Task: estimate the ML-DFT (r2SCAN) result for the (010) surface of Rb4AgBiTe4 (I222).
Answer: E_vac − E_VBM 3.91 eV

Task: estimate the ML-DFT (r2SCAN) result for the (011) surface of LiZrF6 (P-1).
Answer: E_vac − E_VBM 9.83 eV

Q: What does ML-DFT (r2SCAN) give for the (20-21) face of Sr7Ga4Sb2SO9 (No. 149)?
A: The E_vac − E_VBM is 3.42 eV.

Q: What does ML-r²SCAN+U give for the (-112) face of TmScNiF6 (No. 1) (remark: 4f levels left out)?
A: The E_vac − E_VBM is 4.71 eV.

Task: estimate the ML-DFT (r2SCAN) result for the (001) face of LiSSe3Cl (No. 12).
Answer: E_vac − E_VBM 6.10 eV

Q: What does ML-r²SCAN+rVV10 give for the (10-10) surface of Gd3CrO6Cl3 (P63/m)?
A: The E_vac − E_VBM is 7.36 eV.

Q: What does ML-DFT (r2SCAN) give for the (100) face of Ba2Mg3P3F (No. 64)?
A: The E_vac − E_VBM is 3.91 eV.

Q: What does ML-r²SCAN+rVV10 give for the (11-20) face of Cd3Te2S (No. 156)?
A: The E_vac − E_VBM is 5.63 eV.

Q: What does ML-r²SCAN+rVV10 give for the (110) face of ordered Cs0.8K0.2I (No. 139)?
A: The E_vac − E_VBM is 5.54 eV.

Task: estimate the ML-DFT (r2SCAN) result for the (31-1) surface of B2S3 (C2/m).
Answer: E_vac − E_VBM 6.18 eV

Task: estimate the ML-DFT (r2SCAN) result for the (01-11) face of Cs4Mg4Al2In3As9 (No. 143).
Answer: E_vac − E_VBM 3.59 eV

Task: estimate the ML-DFT (r2SCAN) result for the (21-30) face of strontium hexaaluminate (SrAl12O19) (No. 186).
Answer: E_vac − E_VBM 5.55 eV

Q: What does ML-r²SCAN+rVV10 give for the (010) face of LaSc3Te4S2 (No. 43)?
A: The E_vac − E_VBM is 5.38 eV.

Q: What does ML-DFT (r2SCAN) give for the (20-1) face of Cd21Hg3Sb2N14 (No. 12)?
A: The E_vac − E_VBM is 4.51 eV.

Q: What does ML-DFT (r2SCAN) give for the (331) face of cubic Mg3B7O13Br boracite?
A: The E_vac − E_VBM is 6.71 eV.

Task: estimate the ML-r²SCAN+U result for the (121) face of SmLiO3 (No. 62) (remark: 4f levels left out).
Answer: E_vac − E_VBM 5.51 eV

Task: estimate the ML-DFT (r2SCAN) result for the (100) surface of Al32SbN31 (P-43m).
Answer: E_vac − E_VBM 4.30 eV

Q: What does ML-DFT (r2SCAN) give for the (10-10) face of selenium trioxide (SeO3) (No. 157)?
A: The E_vac − E_VBM is 9.41 eV.

Task: estimate the ML-DFT (r2SCAN) result for the (21-31) face of palladium metaarsenate (PdAs2O6) (No. 162).
Answer: E_vac − E_VBM 6.82 eV

Task: estimate the ML-DFT (r2SCAN) result for the (10-10) face of CoU2O6 (No. 150).
Answer: E_vac − E_VBM 5.04 eV

Q: What does ML-r²SCAN+rVV10 give for the (20-1) face of CsLiBeCl4 (No. 11)?
A: The E_vac − E_VBM is 6.97 eV.

Task: estimate the ML-DFT (r2SCAN) result for the (10-1) face of Na15La4Y2U3O27 (No. 14).
Answer: E_vac − E_VBM 4.18 eV

Task: estimate the ML-DFT (r2SCAN) result for the (201) face of Ca3SnSe4 (No. 65).
Answer: E_vac − E_VBM 4.46 eV

Q: What does ML-r²SCAN+rVV10 give for the (211) face of Li4SrCdS4 (No. 23)?
A: The E_vac − E_VBM is 5.19 eV.